Note: every value here is a machine-learned estimate of the named method's result; none was calculated or measured. Some random noise has been added.

For the bulk-to-interface transfer energy (dopant energy at the best interface site minus that in the semiconductor) of B at a site normally held by Si at the boundary between SiGe(001) and a film of Tl (remark: an idealized interface), estimated r2SCAN yields -0.3 eV.
Estimated dopant segregation energy (best interface site relative to the semiconductor interior, negative if the interface is preferred) for Al on a host lattice site at an interface site in the VN/Si(110) stack (remark: an idealized interface) (estimated r2SCAN): -2.3 eV.
With estimated r2SCAN, the film-substrate work of separation (including relaxation, with the impurity remaining on the surface where it is more stable) for an overlayer of Co(0001) on In2O3(01-12) (corundum structure) with S impurities at 4.7e14 cm⁻² at the buried interface (remark: not checked against measurements) is 0.3 J/m2.
[estimated r2SCAN] The interface segregation energy (referenced to the dopant inside the semiconductor, negative if the best interface site attracts it) for an extra Pt atom between lattice sites at the plane of contact between Er and Si(001) (remark: an idealized interface) is -3.6 eV.
Method: estimated HSE06; property: pairwise binding energy; structure: the Cd-on-Ge substitution in the first coordination shell of the Fe interstitial in germanium (remark: all defects neutral); value: 1.4 eV.
[estimated r2SCAN] The separation energy per unit area (after relaxation, impurity kept on the side that minimizes the energy) for TiN(001) on Si2N2O(110) (sinoite structure) with Al at a dose of 1.1e15 cm^-2 where the two meet (remark: not checked against measurements) is 1.5 J/m².
Result for the WSi2/SiGe(110) interface with an interstitial Ni atom (remark: an idealized interface), estimated r2SCAN level, interface segregation energy: -1.53 eV.
